Sr4Pd2Pt (10-14) surface (#166) / an ML model of the study of adsorption in HSE06 (starting from r2SCAN+rVV10's structures) / O adsorption energy (HSE06): -1.0 eV
Bi4Se (10-14) surface (#166) / an ML model of the study of adsorption in HSE06 (starting from r2SCAN's structures) / H adsorption energy (HSE06): 0.3 eV
Sc8Pd3In (211) surface (#123) / an ML model of the study of adsorption in HSE06 (starting from r2SCAN's structures) / energy of adsorption of CO from the Heyd–Scuseria–Ernzerhof (HSE06) functional: -3.4 eV
YPd2Zn9 (100) surface (#141) / an ML model of the study of adsorption in HSE06+D4 (starting from r2SCAN+rVV10's structures) / adsorption energy ΔE_O calculated with HSE06+D4: -1.3 eV
pyrochlore Y2Mo2O7 (111) surface / an ML model of the study of adsorption in HSE06 (starting from r2SCAN+rVV10's structures) / energy of adsorption of CO from the Heyd–Scuseria–Ernzerhof (HSE06) functional: -0.8 eV
Ta5Ir4Au (P4/mmm), (001) surface / an ML model of the study of adsorption in HSE06 (starting from r2SCAN's structures) / H adsorption energy (HSE06): -0.7 eV
LaAg4Al2 (105) surface (#139) / an ML model of the study of adsorption in HSE06+D4 (starting from r2SCAN's structures) / adsorption energy ΔE_S calculated with HSE06+D4: -2.5 eV
Co3Ir5 (112) surface (#10) / an ML model of the study of adsorption in HSE06 (starting from r2SCAN's structures) / S adsorption energy (HSE06): -2.1 eV
Ta3Nb2Zn15SiGe (001) surface (#87) / an ML model of the study of adsorption in HSE06+D4 (starting from r2SCAN+rVV10's structures) / adsorption energy ΔE_S calculated with HSE06+D4: -2.5 eV
Y3Rh4Si4 (Immm), (011) surface / ML-RPBE / E_ads(N) from RPBE: -0.7 eV
Hf2Rh2Pt2SnGe (112) surface (#47) / ML-r2SCAN meta-GGA / r²SCAN ΔE_ads(H): -0.6 eV
Fe3Zn (100) surface (#225) / ML-BEEF-vdW, on RPBE's structures / E_ads(N) from BEEF-vdW: -1.0 eV
Sr3ZnSi2 (10-2) surface (#14) / an ML model of the study of adsorption in HSE06+D4 (starting from r2SCAN's structures) / adsorption energy ΔE_O calculated with HSE06+D4: -1.7 eV
vanadium digermanide (10-11) surface (#180) / an ML model of the study of adsorption in HSE06+D4 (starting from r2SCAN's structures) / adsorption energy ΔE_H calculated with HSE06+D4: -0.1 eV
Sc2MoAg3 (10-11) surface (#166) / an ML model of the study of adsorption in HSE06+D4 (starting from r2SCAN's structures) / adsorption energy E_ads of OH calculated using HSE06 with the D4 dispersion correction: -2.0 eV
Ni3BiN (P4/nmm), (100) surface / ML-r2SCAN meta-GGA / r²SCAN ΔE_ads(H): -0.3 eV
OV6Cu7 (001) surface (#12) / ML-RPBE / *CO adsorption energy ΔE from RPBE: -0.7 eV
Sr2RuTl (Pnma), (100) surface / an ML model of the study of adsorption in HSE06 (starting from r2SCAN's structures) / H adsorption energy (HSE06): -0.8 eV
Ti3TcZr2 (P4/mmm), (001) surface / ML-r2SCAN meta-GGA / r2SCAN Ead(CO): -3.9 eV
WRe2Hf3Si3 (001) surface (#59) / ML-RPBE / E_ads(C) from RPBE: 1.2 eV
Sc3HgSb7 (001) surface (#62) / an ML model of the study of adsorption in HSE06+D4 (starting from r2SCAN's structures) / adsorption energy E_ads of CO calculated using HSE06 with the D4 dispersion correction: -0.7 eV
Hf2Co3In (10-12) surface (#194) / ML-r2SCAN meta-GGA / r2SCAN Ead(COOH): -2.5 eV
La3Zr4Ti9N13 (111) surface (#65) / ML-RPBE / E_ads(O) from RPBE: -2.6 eV
YCo3Al2 (P6/mmm), (30-31) surface / an ML model of the study of adsorption in HSE06+D4 (starting from r2SCAN+rVV10's structures) / adsorption energy ΔE_S calculated with HSE06+D4: -3.0 eV
SrTiO3 (Pnma), (100) surface / an ML model of the study of adsorption in HSE06+D4 (starting from r2SCAN+rVV10's structures) / adsorption energy E_ads of CO calculated using HSE06 with the D4 dispersion correction: -0.4 eV
Na5SnAs3 (P21/c), (100) surface / an ML model of the study of adsorption in HSE06+D4 (starting from r2SCAN's structures) / adsorption energy ΔE_O calculated with HSE06+D4: 0.6 eV
Rh6TlSb4 (P-6m2), (30-31) surface / an ML model of the study of adsorption in HSE06 (starting from r2SCAN's structures) / energy of adsorption of CO from the Heyd–Scuseria–Ernzerhof (HSE06) functional: -2.4 eV
In3Co15Se19 (100) surface (#11) / ML-r2SCAN meta-GGA / r²SCAN ΔE_ads(S): -0.1 eV
Fe2CoAu (103) surface (#71) / an ML model of the study of adsorption in HSE06+D4 (starting from r2SCAN's structures) / adsorption energy ΔE_S calculated with HSE06+D4: -2.2 eV
LiPdBi (10-13) surface (#187) / ML-RPBE / *OH adsorption energy ΔE from RPBE: -0.6 eV
Ti2VB6 (11-21) surface (#191) / ML-r2SCAN meta-GGA / r2SCAN Ead(OH): -1.5 eV
Tb2CoSi4 (001) surface (#38) / ML-RPBE / *OH adsorption energy ΔE from RPBE: -1.4 eV